| crystal | space group | theory | ΔHf [eV atom⁻¹] |
|---|---|---|---|
| orthorhombic Cu5La2Sn | Pbam, orthorhombic | ML-r2SCAN meta-GGA | -0.2 |
| CuInTiSe3 | P21/m | ML-r2SCAN meta-GGA | -0.8 |
| monoclinic BiInZn | P21/c, monoclinic | ML-r2SCAN meta-GGA | 0.1 |
| Au2TlS2 | P21/c | ML-r2SCAN meta-GGA | -0.2 |
| tetragonal HfMg2S4 | P4122, tetragonal | ML-r2SCAN meta-GGA | -1.7 |
| Fe5CoGaGe | P4/mmm | ML-r2SCAN meta-GGA | -0.1 |
| rhombohedral Ag3As5Br30K2Tl10 | R-3, rhombohedral | ML-r2SCAN+rVV10 | -0.8 |
| monoclinic Ca7Sr3 | C2/m, monoclinic | ML-r2SCAN meta-GGA | 0.0 |